Surrogate-model predictions

compound & theory & remark & work of separation [J/m²] \\
\hline
ScB2 (11-20) [P6/mmm] on a Ca4Bi2O (001) [I4/mmm] substrate & surrogate r2SCAN+rVV10 & this method failed a lab check: work of separation & 1.2 \\
P63mc GaN(0001)A on 4H SiC(0001)A & surrogate r2SCAN+rVV10 & - & 4.2 \\
YGe (111) [Cmcm] on a PtSn (10-10) [P63/mmc] substrate & surrogate r2SCAN+rVV10 & - & 1.6 \\
P4/mmm CoPt(001) on P63/mmc TiSe(10-10) & surrogate r2SCAN+rVV10 & - & 2.8 \\
SrSn (010) [Cmcm] on a ZrSe2 (0001) [P-3m1] substrate & surrogate r2SCAN+rVV10 & this method failed a lab check: work of separation & 1.1 \\
CoPt (001) [P4/mmm] on a Cu3Au (100) [Pm-3m] substrate & surrogate r2SCAN+rVV10 & - & 4.6 \\
TiN (100) [Fm-3m] on a SrTe (100) [Fm-3m] substrate & surrogate r2SCAN+rVV10 & this method failed a lab check: work of separation & 0.5 \\
LaGa2 (10-11) [P6/mmm] on a TiH2 (101) [I4/mmm] substrate & surrogate r2SCAN+rVV10 & - & 1.6 \\
YSb (100) [Fm-3m] on a NaI (110) [Fm-3m] substrate & surrogate r2SCAN+rVV10 & this method failed a lab check: work of separation & 0.3 \\
ThP (100) [Fm-3m] on a PdHg (110) [P4/mmm] substrate & surrogate r2SCAN+rVV10 & - & 1.8 \\
Co2AlSi2 (01-11) [P-3m1] on a SrHfO3 (101) [Pnma] substrate & surrogate r2SCAN+rVV10 & this method failed a lab check: work of separation & 1.5 \\
P63/mmc Zn(0001) on P-3m1 PtTe2(0001) & surrogate r2SCAN+rVV10 & - & 0.6 \\
NaI (100) [Fm-3m] on a RbHoO2 (0001) [R-3m] substrate & surrogate r2SCAN+rVV10 & - & 0.2 \\
CdZnTe2 (001) [P-4m2] [zincblende (100)] on a GeTe (11-20) [R3m] substrate & surrogate r2SCAN+rVV10 & - & 0.4 \\
CdS (0001)A [P63mc] on a Sr2NI (0001) [R-3m] substrate & surrogate r2SCAN+rVV10 & - & 0.7 \\
R-3m La2GeI2(0001) on Pnma BaI2(001) & surrogate r2SCAN+rVV10 & - & 0.2 \\
ScPO4 (100) [I41/amd] on a CdGeAs2 (101) [I-42d] substrate & surrogate r2SCAN+rVV10 & - & 0.5 \\
HfN (100) [Fm-3m] on a CoSi2 (110) [Fm-3m] substrate & surrogate r2SCAN+rVV10 & - & 2.8 \\
Fm-3m Rh2P(111) on Pmmn CrSBr(001) & surrogate r2SCAN+rVV10 & this method failed a lab check: work of separation & 0.5 \\
YGe3 (010) [Cmcm] on a Co2FeAl (110) [Fm-3m] substrate & surrogate r2SCAN+rVV10 & - & 3.6 \\
YZn (110) [Pm-3m] on a SrZrO3 (001) [Pnma] substrate & surrogate r2SCAN+rVV10 & this method failed a lab check: work of separation & 1.5 \\
Hf (10-11) [P63/mmc] on a CdGeAs2 (100) [I-42d] substrate & surrogate r2SCAN+rVV10 & this method failed a lab check: work of separation & 3 \\
Fm-3m Co2FeAl(111) on P-3m1 SnS2(0001) & surrogate r2SCAN+rVV10 & this method failed a lab check: work of separation & 2.6 \\
HfH2 (101) [I4/mmm] on an YAg (110) [Pm-3m] substrate & surrogate r2SCAN+rVV10 & - & 1.9 \\
NbO (110) [Pm-3m] on a Cs2ZrCl6 (110) [Fm-3m] substrate & surrogate r2SCAN+rVV10 & this method failed a lab check: work of separation & 0.7 \\
VP (10-10) [P63/mmc] on a TaN (10-10) [P-6m2] substrate & surrogate r2SCAN+rVV10 & - & 1.3 \\
Pt2Si (112) [I4/mmm] on an AgAlO2 (10-10) [P63/mmc] substrate & surrogate r2SCAN+rVV10 & this method failed a lab check: work of separation & 1.1 \\
P42/mnm MoO2(100) on Cmcm YSi(111) & surrogate r2SCAN+rVV10 & - & 2.1 \\
P-3m1 ZrTe2(0001) on I4/mcm Zr2Ni(211) & surrogate r2SCAN+rVV10 & - & 1.9 \\
MoGe2 (001) [Pnma] on a CaAgP (10-10) [P-62m] substrate & surrogate r2SCAN+rVV10 & this method failed a lab check: work of separation & 2.2 \\
BaAg2 (011) [Imma] on a SrHg (110) [Pm-3m] substrate & surrogate r2SCAN+rVV10 & - & 1.1 \\
SrZrO3 (001) [Pnma] on a UO3 (110) [Pm-3m] substrate & surrogate r2SCAN+rVV10 & - & 2.3 \\